Output of a DFT surrogate for real and hypothetical materials (not calculations):

Crystal & Space group & System & Theory & Remark & Result \\
\hline
orthorhombic Ir$_6$VTi$_5$ & Immm & - & ML-r²SCAN & - & estimated electronic band gap 0.00 eV \\
monoclinic ScBi$_3$S$_6$ & Pm & - & ML-HSE & - & estimated electronic band gap 1.85 eV \\
orthorhombic AgMoPO$_4$F$_2$ & Cmcm & - & ML-r2SCAN+rVV10 & without LO-TO splitting & ω$_{max}$(Γ) 1147 cm⁻¹ \\
monoclinic Mo$_2$Zn$_2$ErKO$_{10}$ & P2$_1$/c & - & ML-r²SCAN & - & effective hole mass 6.8 m_0 \\
amorphous Sn69Al17P14 oxynitride with 54% N & - & - & ML-r2SCAN with HSE06's shift & a learned potential made the glass; this method failed a lab check & estimated Tauc gap energy E$_T$ 2.31 eV \\
triclinic Sb$_2$OS$_2$ & P-1 & boron replacing oxygen & ML-r2SCAN+rVV10 with HSE06 band edges & further charges may be stable & (−/0) level relative to the valence band maximum 1.22 eV \\
Ba7NpBi14Te28S2 & P2 & - & ML-r2SCAN+rVV10 & - & isotopically pure average lattice thermal conductivity at room temperature (r2SCAN, BTE) 0.54 W m⁻¹ K⁻¹ \\
amorphous Hf60La18Mo13Si9 oxide & - & - & ML-r²SCAN & a learned potential made the glass & static dielectric constant 18.0 \\